Estimates, from a fitted model

For each compound: ML-estimated modulus of rigidity [GPa]; ML-estimated Debye temperature [K]; ML-estimated linear thermal expansion coefficient [ppm/°C]; ML-estimated bulk modulus [GPa]
Cu<sub>2</sub>OSiO<sub>3</sub>: 54 480 9.2 96
B<sub>3</sub>Sb<sub>3</sub>WO<sub>14</sub>: 46.9 410 9.5 66
Mn<sub>2</sub>Fe<sub>1.4</sub>Co<sub>0.6</sub>P<sub>2</sub>: 93 490 13.5 148
SrAlAg: 22.4 240 17.3 49.2
Zr<sub>2</sub>CO: 124 570 8.5 216
GaSNbO<sub>6</sub>: 34.1 390 11.6 50
NdCdAgAs<sub>2</sub>: 33.1 240 13.2 65
Tm<sub>0.1</sub>Sc<sub>0.242</sub>Gd<sub>0.829</sub>Y<sub>0.829</sub>O<sub>3</sub>: 76 460 8.6 155
Sr(HO)<sub>2</sub>: 19.6 340 14.1 31.8
P<sub>7</sub>Rb<sub>3</sub> (P2<sub>1</sub>/c): 6.9 180 31.8 13.1
CaFeNi<sub>6</sub>Ge<sub>5</sub>O<sub>18</sub>: 84 590 9.0 197
MgTlCuS<sub>3</sub>: 19.9 240 11.6 49.6
V<sub>16</sub>P<sub>2</sub>C<sub>15</sub>: 165 790 8.6 258
SrBiCrReO<sub>6</sub>: 71 380 9.3 144
Mg<sub>2</sub>ZnAs<sub>2</sub>: 32.1 330 16.1 55
Gd0.2Lu0.8PO4: 65 480 5.8 155
Mg0.9Fe0.1S: 46.3 490 14.2 74
Tb2Zn3Ga7Cu9: 56 350 16.6 106
KPdF3: 24.7 310 16.0 67
InCr<sub>2</sub>: 71 400 11.4 120
TiGa (Pm-3m): 73 450 11.4 116
CrAs<sub>2</sub>F<sub>12</sub>: 9.4 220 22.9 15.5
MgIn<sub>3</sub>: 10.7 160 27.2 41.1
SmIO: 23.5 200 18.0 38.2
Hf<sub>2.2</sub>Ni<sub>2</sub>Sn<sub>0.8</sub>: 72 310 9.8 159
Cu2Ga0.04Ge0.96Se3: 22.1 240 9.5 48.6
Ti<sub>2</sub>AlC<sub>0.51</sub>N<sub>0.49</sub>: 122 730 8.1 154
Mg<sub>0.08</sub>Al<sub>1.791</sub>Zn<sub>0.74</sub>Ga<sub>0.199</sub>Fe<sub>0.18</sub>O<sub>4</sub>: 100 730 6.6 209
BaGeN<sub>2</sub>: 44.2 340 9.1 102
SnAs<sub>0.5</sub>P<sub>1.5</sub>O<sub>6</sub>F<sub>2</sub>: 28.5 370 12.9 36.0
Fe<sub>2.74</sub>V<sub>0.26</sub>Ge: 64 400 13.4 162
PtSe: 27.2 190 6.7 104